Surrogate-model predictions

Formula; Symmetry; System; Functional; Remark; Result
4H-CSi; -; diffusion of the Cd_C-v_C complex, neutral; ML-estimated r²SCAN; -; migration barrier 5.16 eV
monoclinic O2Zr; -; Ge_Zr–Si_Zr complex; ML-estimated HSE06; -; E_bind ((Ge_Zr-Si_Zr)^4- from Ge_Zr^2- + Si_Zr^2-, energy cost of separating the pair) -0.24 eV
alpha-Al2O3; -; Se_O–v_O complex; estimated HSE06; shallow levels aren't counted; (3+/2+) thermodynamic transition level above the valence band edge 0.98 eV
HfO2; Pca21; Ca on Hf's site next to Sn on Hf's site; ML-HSE06; shallow levels aren't counted; (0/2-) thermodynamic transition level above the valence band edge 1.26 eV